Machine-learning estimates, not calculations

Crystal, Theory, Remark, Result
SrTa₂O₆(101) covered by Pt₃Ge₂(001), estimated r2SCAN+rVV10, this method failed a lab check: work of separation, ideal work of separation (W_sep) 0.99 J/m^2
C2/m TaSb2(10-1) on Pm-3m TbMg(100), estimated r2SCAN+rVV10, -, ideal work of separation (W_sep) 2.42 J/m^2
Pt(111)/RuB₂(110) (ruthenium diboride type) interface, estimated r2SCAN+rVV10, "this method has passed no lab check, and failed one on pairs that react", separation work 4.3 J/m^2
ScTaO₄(111̄) covered by Li(100), estimated r2SCAN+rVV10, this method failed a lab check: work of separation, ideal work of separation (W_sep) 1.17 J/m^2
TbHg(110) covered by Zr₃AlN(010), estimated r2SCAN+rVV10, -, ideal work of separation (W_sep) 2.97 J/m^2
Cr₃C₂(100) covered by MnGa(001), estimated r2SCAN+rVV10, -, ideal work of separation (W_sep) 5.16 J/m^2
tetragonal YSi₂(001) covered by MoN(101̄0), estimated r2SCAN+rVV10, -, ideal work of separation (W_sep) 2.78 J/m^2
Rb₂O(110) covered by ThCl₄(101), estimated r2SCAN+rVV10, -, ideal work of separation (W_sep) 0.54 J/m^2
Mg(0001) covered by MgPd(110), estimated r2SCAN+rVV10, -, ideal work of separation (W_sep) 1.86 J/m^2
PtAl(100) covered by MgCu₂(100), estimated r2SCAN+rVV10, -, ideal work of separation (W_sep) 3.13 J/m^2
SrPd₂(100) covered by Ti(101̄1), estimated r2SCAN+rVV10, -, ideal work of separation (W_sep) 3.37 J/m^2
FePt(001) covered by Sr(0001), estimated r2SCAN+rVV10, -, ideal work of separation (W_sep) 2.53 J/m^2
K₃P(101̄0) covered by trigonal Pr₂O₃(0001), estimated r2SCAN+rVV10, -, ideal work of separation (W_sep) 0.37 J/m^2
Pd₃Te₂(010) covered by Ru₂Si(100), estimated r2SCAN+rVV10, -, ideal work of separation (W_sep) 3.39 J/m^2
I41/amd YSi2(001) on P4/nmm BaHCl(101), estimated r2SCAN+rVV10, this method failed a lab check: work of separation, ideal work of separation (W_sep) 0.47 J/m^2
ZrNi₃(101̄1) covered by TaGe₂(101̄0), estimated r2SCAN+rVV10, -, ideal work of separation (W_sep) 4.09 J/m^2
Pnma LaAsTe(101) on Immm Rb2PtS2(011), estimated r2SCAN+rVV10, -, ideal work of separation (W_sep) 0.37 J/m^2
Be(0001) on SiO2(110) (rutile structure), estimated r2SCAN+rVV10, this method failed a lab check: a work of adhesion's change between two substrates, separation work 0.77 J/m^2
BaF₂(111) covered by ZrSiSe(001), estimated r2SCAN+rVV10, this method failed a lab check: work of separation, ideal work of separation (W_sep) 0.42 J/m^2
Au(001)/YF₃(001) (β-YF3 type) interface, estimated r2SCAN+rVV10, this method failed a lab check: a work of adhesion's change between two substrates, separation work 0.56 J/m^2
Sn(100)/MgF₂(100) (rutile type) interface, estimated r2SCAN+rVV10, this method failed a lab check: a work of adhesion's change between two substrates, separation work 0.27 J/m^2
RbHoO₂(0001) covered by BaMoO₃(100), estimated r2SCAN+rVV10, this method failed a lab check: work of separation, ideal work of separation (W_sep) 0.51 J/m^2
CuAlSe₂(110) covered by RbCaF₃(110), estimated r2SCAN+rVV10, -, ideal work of separation (W_sep) 1 J/m^2
NbSb₂(201̄) covered by Pt(111), estimated r2SCAN+rVV10, -, ideal work of separation (W_sep) 2.93 J/m^2